Estimates for ideal, clean interfaces

We ran ML-estimated r2SCAN+rVV10 on P-3m1 SnS2(0001) on R-3m Ge4As2Te7(0001) and found that its interfacial work of separation is 0.27 J m⁻².

When lithium phosphide (0001) (P63/mmc) with a copper dialuminide (110) (I4/mcm) overlayer is calculated with ML-estimated r2SCAN+rVV10 (remark: this method failed a lab check: work of separation), the interfacial work of separation is 1.01 J m⁻².

We ran ML-estimated r2SCAN+rVV10 on sodium sulfide (111) (Fm-3m) with a tantalum diboride (0001) (P6/mmm) overlayer (remark: this method failed a lab check: work of separation) and found that its interfacial work of separation is 0.67 J m⁻².

We ran ML-estimated r2SCAN+rVV10 on aluminum phosphide (110) (F-43m) with a cobalt digermanide (201) (Cmce) overlayer (remark: this method failed a lab check: work of separation) and found that its interfacial work of separation is 1.34 J m⁻².

When magnesium iodide (0001) (P-3m1) with a potassium auride oxide (110) (Pm-3m) overlayer is calculated with ML-estimated r2SCAN+rVV10, the interfacial work of separation is 0.19 J m⁻².

We ran ML-estimated r2SCAN+rVV10 on germanium dioxide (10-11) (P3121) with a Mo3Ge (100) (Pm-3n) overlayer (remark: this method failed a lab check: work of separation) and found that its interfacial work of separation is 2.67 J m⁻².

We ran ML-estimated r2SCAN+rVV10 on zirconium nitride (100) (Fm-3m) with a BaNb4O6 (001) (P4/mmm) overlayer and found that its interfacial work of separation is 1.44 J m⁻².

When bismuth oxyselenide (101) (I4/mmm) with a TiRu (100) (Pm-3m) overlayer is calculated with ML-estimated r2SCAN+rVV10 (remark: this method failed a lab check: work of separation), the interfacial work of separation is 3.24 J m⁻².

When niobium gallium carbide (0001) (P63/mmc) with a titanium aluminide (101) (P4/mmm) overlayer is calculated with ML-estimated r2SCAN+rVV10, the interfacial work of separation is 4.44 J m⁻².

We ran ML-estimated r2SCAN+rVV10 on F-43m GaAs(111)A on Fm-3m ThO2(111) and found that its interfacial work of separation is 1.2 J m⁻².

When lanthanum aluminate (11-20) (R-3c) with a Zr3AlN (010) (Cmcm) overlayer is calculated with ML-estimated r2SCAN+rVV10 (remark: this method failed a lab check: work of separation), the interfacial work of separation is 2.31 J m⁻².

When xenon (111) (Fm-3m) with a TmTl (100) (Pm-3m) overlayer is calculated with ML-estimated r2SCAN+rVV10 (remark: this method failed a lab check: work of separation), the interfacial work of separation is 0.51 J m⁻².

We ran ML-estimated r2SCAN+rVV10 on aluminum (100) (Fm-3m) with a Ti2InN (0001) (P63/mmc) overlayer and found that its interfacial work of separation is 4.1 J m⁻².

We ran ML-estimated r2SCAN+rVV10 on molybdenum disilicide (001) (I4/mmm) with a chromium monoboride (111) (Cmcm) overlayer and found that its interfacial work of separation is 3.54 J m⁻².

We ran ML-estimated r2SCAN+rVV10 on LaRu2 (100) (Fd-3m) with a titanium trialuminide (001) (I4/mmm) overlayer and found that its interfacial work of separation is 3.94 J m⁻².

We ran ML-estimated r2SCAN+rVV10 on Ga4GeO8 (001) (C2/m) with a silicon diselenide (010) (Ibam) overlayer and found that its interfacial work of separation is 0.31 J m⁻².

We ran ML-estimated r2SCAN+rVV10 on titanium aluminide (001) (P4/mmm) with an Y3Ge5 (010) (Fdd2) overlayer and found that its interfacial work of separation is 3.17 J m⁻².

When GaO2H (100) (Pnma) with a zirconium carbide (100) (Fm-3m) overlayer is calculated with ML-estimated r2SCAN+rVV10 (remark: this method failed a lab check: work of separation), the interfacial work of separation is 0.71 J m⁻².

When I4/mmm Th2N2Te(101) on P63/mmc YSF(0001) is calculated with ML-estimated r2SCAN+rVV10, the interfacial work of separation is 1.68 J m⁻².

When potassium trisulfide (010) (Cmc21) with a tungsten (100) (Pm-3n) overlayer is calculated with ML-estimated r2SCAN+rVV10 (remark: this method failed a lab check: work of separation), the interfacial work of separation is 3.23 J m⁻².

We ran ML-estimated r2SCAN+rVV10 on Tl(0001) on MoC(10−11) (tungsten carbide structure) (remark: this method has passed no lab check, and failed one on pairs that react) and found that its interfacial work of separation is 1.7 J m⁻².

We ran ML-estimated r2SCAN+rVV10 on Im-3m W(111) on Fm-3m ThO2(111) (remark: this method failed a lab check: work of separation) and found that its interfacial work of separation is 1.56 J m⁻².

We ran ML-estimated r2SCAN+rVV10 on LaRu2 (110) (Fd-3m) with a hafnium disilicide (010) (Cmcm) overlayer and found that its interfacial work of separation is 4.78 J m⁻².

We ran ML-estimated r2SCAN+rVV10 on the interface between tantalum (110) and yttrium monosilicide (010) (CrB structure) (remark: this method has passed no lab check, and failed one on pairs that react) and found that its interfacial work of separation is 2.45 J m⁻².

When the interface between magnesium (0001) and B-terminated tantalum diboride (0001) (aluminium diboride structure) is calculated with ML-estimated r2SCAN+rVV10 (remark: this method has passed no lab check, and failed one on pairs that react), the interfacial work of separation is 2.72 J m⁻².

When magnesium antimonide (10-11) (P-3m1) with a TmAu (111) (Pm-3m) overlayer is calculated with ML-estimated r2SCAN+rVV10 (remark: this method failed a lab check: work of separation), the interfacial work of separation is 1.54 J m⁻².

When zinc selenide (110) (F-43m) with a LuMg (100) (Pm-3m) overlayer is calculated with ML-estimated r2SCAN+rVV10 (remark: this method failed a lab check: work of separation), the interfacial work of separation is 2.31 J m⁻².

We ran ML-estimated r2SCAN+rVV10 on vanadium (100) (Im-3m) with a zirconium trialuminide (101) (I4/mmm) overlayer and found that its interfacial work of separation is 3.65 J m⁻².

We ran ML-estimated r2SCAN+rVV10 on P63/mmc Ti3AlC2(0001) on P-3m1 TiS2(0001) (remark: this method failed a lab check: work of separation) and found that its interfacial work of separation is 3.56 J m⁻².

When copper dialuminide (110) (I4/mcm) with a tungsten carbide (11-20) (P-6m2) overlayer is calculated with ML-estimated r2SCAN+rVV10, the interfacial work of separation is 3.63 J m⁻².

When Fd-3m Si(110) on F-43m ZnTe(110) is calculated with ML-estimated r2SCAN+rVV10, the interfacial work of separation is 1.19 J m⁻².

We ran ML-estimated r2SCAN+rVV10 on Fm-3m PtSn2(111) on R-3c FeBO3(0001) (remark: this method failed a lab check: work of separation) and found that its interfacial work of separation is 1.07 J m⁻².